Properties predicted by machine learning for known or invented materials (not first-principles results):

formula & functional & remark & E$_{c}$ − E$_{F}$ at the interface [eV] \\
\hline
NiTe$_{2}$/BiOBr monolayer contact & ML-r2SCAN+rVV10 with HSE06 band edges & this method failed a lab check & -0.15 \\
Ag(100)/MoSi$_{2}$N$_{4}$ monolayer contact & ML-r2SCAN+rVV10 with HSE06 band edges & this method failed a lab check & 0.09 \\
MoSi$_{2}$(110)/SnS$_{2}$ monolayer contact & ML-r2SCAN+rVV10 with HSE06 band edges & this method failed a lab check & 0.32 \\
monolayer GaSe on Ni(111) & ML-r2SCAN+rVV10 with HSE06 band edges & this method failed a lab check & 0.86 \\
monolayer ZrNCl on Tl(0001) & ML-r2SCAN+rVV10 with HSE06 band edges & this method failed a lab check & 0.10 \\
monolayer PtSe2 on Ag(110) & ML-r2SCAN+rVV10 with HSE06 band edges & this method failed a lab check & 0.70 \\
Cd(10$\bar{1}$0)/MoSSe monolayer (Se side down) contact & ML-r2SCAN+rVV10 with HSE06 band edges & this method failed a lab check & 0.68 \\
monolayer BiOBr on Sn(101) & ML-r2SCAN+rVV10 with HSE06 band edges & this method failed a lab check & -0.35 \\
monolayer ZrS3 on Bi(01-12) & ML-r2SCAN+rVV10 with HSE06 band edges & this method failed a lab check & 0.11 \\
monolayer Bi2Se3 on HfN(100) & ML-r2SCAN+rVV10 with HSE06 band edges & this method failed a lab check & -0.88 \\
TiS$_{2}$/phosphorene monolayer contact & ML-r2SCAN+rVV10 with HSE06 band edges & this method failed a lab check & 1.31 \\
Cd(0001)/h-BN monolayer contact & ML-r2SCAN+rVV10 with HSE06 band edges & this method failed a lab check & 2.42 \\
Co(0001)/α-In$_{2}$Se$_{3}$ monolayer (octahedral In down) contact & ML-r2SCAN+rVV10 with HSE06 band edges & this method failed a lab check & -0.31 \\
monolayer PdS2 on Mo(111) & ML-r2SCAN+rVV10 with HSE06 band edges & this method failed a lab check & 1.27 \\
AuAl$_{2}$(111)/MoSSe monolayer (S side down) contact & ML-r2SCAN+rVV10 with HSE06 band edges & this method failed a lab check & 0.38 \\
AuIn$_{2}$(111)/Bi$_{2}$Te$_{3}$ monolayer contact & ML-r2SCAN+rVV10 with HSE06 band edges & this method failed a lab check & -0.75 \\
Cu(111)/α-In$_{2}$Se$_{3}$ monolayer (octahedral In down) contact & ML-r2SCAN+rVV10 with HSE06 band edges & this method failed a lab check & -0.49 \\
TaN(100)/phosphorene monolayer contact & ML-r2SCAN+rVV10 with HSE06 band edges & this method failed a lab check & 0.36 \\
ZrSiTe/ZrNCl monolayer contact & ML-r2SCAN+rVV10 with HSE06 band edges & this method failed a lab check & 0.34 \\
monolayer α-In2Se3 (octahedral In down) on TaN(100) & ML-r2SCAN+rVV10 with HSE06 band edges & this method failed a lab check & -0.29 \\
TiN(110)/GaTe monolayer contact & ML-r2SCAN+rVV10 with HSE06 band edges & this method failed a lab check & 0.44 \\
monolayer SnSe2 on Co(10-10) & ML-r2SCAN+rVV10 with HSE06 band edges & this method failed a lab check & 0.33 \\
monolayer SnS on Pd(111) & ML-r2SCAN+rVV10 with HSE06 band edges & this method failed a lab check & 0.94 \\
Cd(0001)/HfS$_{2}$ monolayer contact & ML-r2SCAN+rVV10 with HSE06 band edges & this method failed a lab check & 0.23 \\
monolayer SnS on NbS2 & ML-r2SCAN+rVV10 with HSE06 band edges & this method failed a lab check & 1.88 \\
monolayer MoS2 on W(111) & ML-r2SCAN+rVV10 with HSE06 band edges & this method failed a lab check & 0.72 \\
Pd(110)/HfSe$_{2}$ monolayer contact & ML-r2SCAN+rVV10 with HSE06 band edges & this method failed a lab check & 0.40 \\
monolayer WS2 on Mg(10-10) & ML-r2SCAN+rVV10 with HSE06 band edges & this method failed a lab check & 0.39 \\
monolayer PbI2 on Pt3Sn(111) & ML-r2SCAN+rVV10 with HSE06 band edges & this method failed a lab check & 0.56 \\
Pt$_{3}$Sn(111)/GaSe monolayer contact & ML-r2SCAN+rVV10 with HSE06 band edges & this method failed a lab check & 1.11 \\
ZrSiS/ZrS$_{3}$ monolayer contact & ML-r2SCAN+rVV10 with HSE06 band edges & this method failed a lab check & 0.24 \\
TiC(100)/α-In$_{2}$Se$_{3}$ monolayer (octahedral In down) contact & ML-r2SCAN+rVV10 with HSE06 band edges & this method failed a lab check & -0.37 \\